Neural-network predictions for real and hypothetical materials (not first-principles results).

a-SiO2/(B,P)Ox/a-HfO2 (B:P = 50:50 in the interlayer) by ML-DFT (r2SCAN) (remark: a learned potential made the glass; this method failed a lab check; the HfO2 is largely crystalline) -> ΔVth -0.355 V
Si0.4375Ge0.5Sn0.0625/Si0.8125Ge0.1875 interface on Ge(001) by ML-HSE06 + SOC (remark: this method failed a lab check) -> conduction band offset of the second layer with respect to the first layer -0.45 eV
Sc4AuSbO (Cmcm) by ML-DFT (r2SCAN) -> ΔEf -1.52 eV atom⁻¹
Pb6(NdAs4O16)(AsO4) (P-4) by ML-DFT (r2SCAN) -> clamped-ion permittivity ε∞ computed with the r2SCAN functional 4.13
PbNb2O6 (P-31m) by ML-DFT (r2SCAN) -> ε(0) 52.2
Cs3IO5 (Cmcm), As on O's site by an ML model of the study of a defect (r²SCAN, against HSE06's band edges) (remark: further charges may be stable) -> defect formation energy for a midgap Fermi level, minimized over the allowed atomic chemical potentials 5.59 eV
GeTa2O7 (Pnna) by ML-DFT (r2SCAN) -> rigidity modulus 82 GPa
non-crystalline silicon aluminum oxynitride (Si0.71Al0.29O0.443N0.941) by ML-r²SCAN with HSE06's shift (remark: a learned potential made the glass; this method failed a lab check) -> estimated optical band gap Eg from the Tauc plot 4.88 eV
Co2Ge2O7(110) (C2/m), from the bulk band edges by ML-DFT (r2SCAN) -> ionization potential (IP) 7.38 eV
Pmn21 WTe2 (001)/Fd-3m CoCr2O4 (110) junction by ML-r²SCAN+rVV10 (remark: this method failed a lab check) -> separation work 0.45 J m-2
amorphous Ge41In20Se39 by ML-r²SCAN+rVV10 (remark: a learned potential made the glass) -> density ρ 5.33 g/cm^3
WSnO3 (P-43m) by ML-r²SCANh (remark: without LO-TO splitting) -> highest Γ-point phonon frequency 766 cm^-1
B3NbO7 (P21) by ML-hybrid DFT (HSE06) -> electronic part of the relative permittivity (εel) 3.27
Si (Fd-3m), H interstitial defect (H_i) by ML-r²SCAN with HSE06 band edges (remark: further charges may be stable) -> transition level ε(0/+) measured from the VBM 0.76 eV
Ti2Si2CF12 (Fm-3m) by ML-hybrid DFT (HSE06) -> ΔEf -3.16 eV atom⁻¹
β-Al1.25In0.25Ga0.5O3/β-Al0.75In0.5Ga0.75O3 interface on β-Al0.75Ga1.25O3(001) by an ML model of a dielectric-dependent hybrid + SOC (remark: this method failed a lab check) -> conduction band offset of the second layer with respect to the first layer -0.68 eV
FeTaO4 (Pbcn) by ML-r²SCAN+U (remark: without LO-TO splitting) -> highest Γ-point phonon frequency 846 cm^-1
NiSc3S6 (P6322), neutral Ni vacancy defect (VNi), Ni-rich by ML-DFT (r2SCAN) -> defect formation energy 1.51 eV
amorphous SiO2/HfO2 with an oxide layer of 50% Ba and 50% Zr, at 10.9×10¹⁴ cations/cm² by ML-DFT (r2SCAN) (remark: a learned potential made the glass; this method failed a lab check; the HfO2 is largely crystalline) -> ΔVth -0.860 V
Mg2Cd3TeS4 (P1), temperature: 300 by ML-r²SCAN+rVV10 -> r2SCAN-BTE orientationally averaged lattice thermal conductivity at room temperature in the isotopically pure limit 3.8 W m⁻¹ K⁻¹
LiAl3P2S2 (P-4m2) by ML-HSE06+D3 -> ΔEf -1.04 eV atom⁻¹
AgInTe2 (I-42d), Cd atom occupying an Ag lattice site (CdAg) by ML-r²SCAN with HSE06 band edges (remark: further charges may be stable) -> transition level ε(0/+) measured from the VBM 0.97 eV
Y3N5 (P4/mmm) by ML-DFT (r2SCAN) -> estimated bandgap energy 0.00 eV
CaLa3Mg4 (Pmmm) by ML-DFT (r2SCAN) -> ΔEf -0.10 eV atom⁻¹